| crystal | symmetry | case | functional | remark | result |
|---|---|---|---|---|---|
| magnesium sulfide | F-43m | vacancy on the sulfur sublattice (V(S)) | ML-DFT-HSE06 | further charges may be stable | (+/0) donor level above the valence band 2.49 eV |
| PbCl₂(100)/CuBS₂(110) heterojunction | - | - | ML-r²SCAN+rVV10 with HSE06 band edges | - | band offset VBM(PbCl₂) − VBM(CuBS₂) -2.06 eV |
| Ni₆PdO₈ | Fm-3m | - | ML-DFT-HSE06 | - | optical permittivity ε_opt 5.20 |
| Cs₃Rb₂NpIn₆O₁₅ | P1 | - | ML-DFT-r2SCAN | - | hole effective mass m_h* 8.5 m₀ |
| Ca₄MnAs₄ | P4₂/nmc | (110) surface plane | ML-DFT-r2SCAN | - | surface energy 0.63 J m-2 |
| AlB2-type YSi₂(11-20)/CaNb₂O₄(010) | - | - | ML-r²SCAN+rVV10 with HSE06 band edges | this method failed a lab check | n-type SBH 2.01 eV |
| TaGe₂ in contact with Ge(111) | - | - | ML-DFT-r2SCAN | - | interface energy 1.32 J m-2 |
| Li₂YCr₄BiO₁₆ | P2₁ | - | ML-DFT-r2SCAN | - | static dielectric constant ε_0 12.6 |
| TeIrF₆ | P-31c | (10-12) surface plane, from the bulk band edges | ML-DFT-HSE06 | - | VBM depth below vacuum 7.47 eV |
| 41.8Bi₂O₃·22.1Ta₂O₅·36.1PbO glass | - | - | ML-r²SCAN+rVV10 | a learned potential made the glass | E-modulus 45.9 GPa |
| single-layer SnSe₂/Ru(11-20) | - | - | ML-r²SCAN+rVV10 with HSE06 band edges | this method failed a lab check | n-type SBH 0.32 eV |
| Ca₂ZnP₂ | P6₃/mmc | - | ML-DFT-r2SCAN | - | estimated band gap E_g 0.92 eV |
| Cu₃TaTe₂S₂ | Cmm2 | (110) surface plane | ML-r²SCAN+rVV10 | - | VBM depth below vacuum 4.60 eV |
| AlW3O8 | P-1 | - | ML-r²SCAN+U | - | formation energy per atom -2.30 eV per atom |
| R-3m HgIn(01-12) on P42/mnm MgF2(100) | - | - | ML-r²SCAN+rVV10 with HSE06 band edges | this method failed a lab check | n-type SBH 2.12 eV |
| Cs₃MnH₆ | Fm-3m | - | ML-DFT-HSE06 | - | estimated band gap E_g 0.79 eV |
| ZrPdTe4 | C2/m | - | ML-r²SCAN+rVV10 | - | formation energy per atom -0.64 eV per atom |
| KCuZnTiSe₃Te | P2₁ | - | ML-DFT-HSE06 | - | estimated band gap E_g 2.18 eV |
| Ag8AuV7F48 | C2/m | - | ML-DFT-r2SCAN | - | estimated band gap E_g 0.23 eV |
| PbCu₆MnW₈O₃₂ | C2 | - | ML-r²SCAN+U | - | rigidity modulus 45.1 GPa |
| 66.7La₂O₃·18.5Al₂O₃·14.8SiO₂ glass | - | - | ML-DFT-r2SCAN | a learned potential made the glass | ΔE_f -3.45 eV per atom |
| Li₄CoH₆ | P4/mnc | (100) surface plane | ML-DFT-r2SCAN | - | E_ads of NH₃ (r2SCAN) -0.64 eV |
| iridium | Fm-3m | dilute Mn impurity | ML-DFT-r2SCAN | - | enthalpy of solution from the pure element -0.92 eV |
| crystalline Zr in contact with Al₂O₃ | - | - | ML-DFT-r2SCAN | a learned potential made the glass; this method failed a lab check | effective work function (EWF) 3.63 eV |
| Hf₁₀Sb₅₄Te₃₁Se₅ glass | - | - | ML-r²SCAN+rVV10 | a learned potential made the glass | E-modulus 28.8 GPa |
| CuCdF4 | I4/mcm | (321) surface, from the bulk band edges | ML-DFT-r2SCAN | - | VBM depth below vacuum 7.90 eV |
| Ca4MgSnP6 | Pnnm | - | ML-DFT-r2SCAN | - | electron effective mass 0.48 m₀ |
| Zr₄RuN₃ | P1 | - | ML-DFT-r2SCAN | - | estimated band gap E_g 0.00 eV |
| 6H-perovskite Ba₃ZnSb₂O₉ | - | - | ML-DFT-r2SCAN | - | estimated band gap E_g 3.14 eV |
| SrSn₂Br₆·5H₂O | C2/c | - | ML-DFT-HSE06 | - | estimated band gap E_g 4.20 eV |
| bilayer of WCu₂S₄ | - | - | ML-r²SCAN+rVV10 | this method failed a lab check | interfacial work of separation 0.277 J m-2 |
| Al(111) on a NbN(001) (rock salt structure) substrate | - | - | ML-r²SCAN+rVV10 | this method failed a lab check | ideal work of separation (W_sep) 1.67 J m-2 |